ML estimates (not simulated directly)

ML-r2SCAN run on cubic Zn7Sr (Fm-3m, cubic) finished: reflectance R(λ_dip) = 68.7 %
ML-r2SCAN+rVV10 run on Fm-3m Au(110) on F-43m GaAs(111)A, fit 3 finished: interfacial dipole energy = 0.48 eV
ML-r2SCAN+U run on MgCl2 (P42/mnm), (101) surface finished: energy of occupied surface states above the valence band maximum = 0.290 eV
ML-r2SCAN run on β-YF3-type GdF3 finished: specific heat c_v at 298 K = 0.399 J g⁻¹ K⁻¹
ML-r2SCAN run on hexagonal Cs3Y9Nb3Al12InS12 (P-6m2, hexagonal) finished: cohesion energy = 4.83 eV per atom
ML-r2SCAN run on orthorhombic La2Sb (Cmcm, orthorhombic) finished: maximum plasma frequency = 3.38 eV
ML-r2SCAN+U run on tetragonal SrPb30MnO32 (P4/mmm, tetragonal) finished: mass density = 9.4 g cm⁻³
ML-r2SCAN run on tetragonal Mg3Ni2Bi (P4/mmm, tetragonal) finished: ε″(633 nm) = 15.8
ML-r2SCAN run on tetragonal BaPdZnGa2 (P4/mmm, tetragonal) finished: minimum plasma frequency = 3.04 eV
ML-r2SCAN run on orthorhombic V2MnTcNiAlB4 (Pmm2, orthorhombic) finished: saturation magnetisation μ_0M_s = 0.006 T
ML-r2SCAN run on monoclinic SrMg3Ag (P21/m, monoclinic) finished: ε″(633 nm) = 12.0
ML-r2SCAN+rVV10 run on rhombohedral F10Te3 (R-3m, rhombohedral) finished: Poisson ratio = 0.291
ML-r2SCAN run on rhombohedral Ba2Pd6BeGe (R-3m, rhombohedral) finished: mean imaginary dielectric constant ε₂ due to interband transitions at wavelengths of 800 to 2500 nm = 27.7
ML-r2SCAN run on AlV2FeC2 (R-3m) finished: v_t = 4.86 km s⁻¹
ML-r2SCAN run on CuBiSe2 (I-42d) finished: maximum effective transverse piezoelectric coefficient e_31,f = 0.351 C m⁻²
ML-r2SCAN run on rhombohedral Tb3InO6 (R-3, rhombohedral), at a temperature of 300 K finished: lattice thermal diffusivity = 5.1 mm²/s
ML-r2SCAN run on orthorhombic La4Hg3Ge (Pmm2, orthorhombic) finished: ρλ product along the best axis = 21.1 ×10⁻¹⁶ Ω m²
ML-r2SCAN run on rhombohedral Ba4LaPt2Ag (R-3m, rhombohedral) finished: bulk-to-shear modulus ratio = 2.36
ML-r2SCAN+rVV10 run on Ni2SnS3 (P-3m1) finished: DOS at E_F = 0.293 per eV per atom
ML-r2SCAN+rVV10 with HSE06 band edges run on cubic ordered CdTe0.875Se0.125 (F-43m, cubic), Cr incorporated on the Te sublattice (remark: further charges may be stable) finished: acceptor level (0/1-) below E_c = 0.51 eV
ML-r2SCAN run on rhombohedral Rb2Sn(BO3)2 (R-3m, rhombohedral) finished: electron effective mass in the ab plane = 0.51 mₑ
ML-r2SCAN run on orthorhombic Mg16Ga12Sb (Pnma, orthorhombic) finished: density of electronic states at ε_F = 0.304 per eV per atom
ML-r2SCAN+rVV10 shifted to the HSE06 gap run on monoclinic KPaOSe2 (P21/m, monoclinic) finished: zero-frequency electronic birefringence Δn(0) = 0.35
ML-r2SCAN+rVV10 run on R-3m CsICl2(11-20) on R-3m NaLuS2(10-14) finished: shortest film–substrate distance = 2.76 Å